Surrogate-model predictions

Ni3Si(100)/AlInAs2(100) [zincblende (110)] interface / ML-r2SCAN+rVV10 (remark: this method failed a lab check: work of separation) / ideal work of separation (W_sep) 3.15 J m⁻²
PrHg(111)/TaSi2(10-10) interface / ML-r2SCAN+rVV10 / ideal work of separation (W_sep) 2.71 J m⁻²
In(101)/Ti2AlN(10-10) interface / ML-r2SCAN+rVV10 / ideal work of separation (W_sep) 1.7 J m⁻²
SiO2(001) (I-42d)/K2PdCl4(001) interface / ML-r2SCAN+rVV10 / ideal work of separation (W_sep) 0.65 J m⁻²